Estimated by a model fitted to DFT

formula & theory & remark & interfacial work of separation [J/m^2] \\
\hline
Pt3Sn(111) on GeO2(101) (rutile structure) & ML-r2SCAN+rVV10 & this method failed a lab check: a work of adhesion's change between two substrates & 1.37 \\
orthorhombic RuB$_2$(110)/monoclinic Ni$_3$Sn$_4$(100) stack & ML-r2SCAN+rVV10 & - & 3.57 \\
Fm-3m HfC(100) on Pm-3m ZrRh3(111) & ML-r2SCAN+rVV10 & - & 3.21 \\
tetragonal Sn(110)/cubic Ni$_3$Ge(111) stack & ML-r2SCAN+rVV10 & - & 2.52 \\
Fd-3m YIr2(100) on P63/mmc Nb4AlC3(0001) & ML-r2SCAN+rVV10 & - & 4.52 \\
WC-type MoP(10$\bar{1}$1)/C15 YPt$_2$(110) stack & ML-r2SCAN+rVV10 & - & 3.21 \\
Pm-3m NbRh3(100) on Cmc21 Bi2GeO5(100) & ML-r2SCAN+rVV10 & this method failed a lab check: work of separation & 3.01 \\
rhombohedral Bi$_2$Se$_3$(0001)/cubic Y$_2$O$_3$(110) stack & ML-r2SCAN+rVV10 & - & 0.45 \\